* Ba3YZr2Rh2 in Amm2: ML-r²SCAN absorptive part of the interband relative permittivity at 1.25 eV 23.5
* niobium magnesium phosphide Nb6Mg23P in Fm-3m, cubic: ML-r²SCAN Fermi velocity vF (rms) 2.34 ×10⁵ m/s
* AgMg2AlSe4 in I-42m, Si on Al's site, in the growth that favours it most: ML-r2SCAN+rVV10 with HSE06 band edges (remark: further charges may be stable) defect formation energy of the +1 charge state for EF at the valence band edge -0.82 eV
* Y5Si3O12N in P21/m, monoclinic: ML-r²SCAN ionic dielectric constant 10.6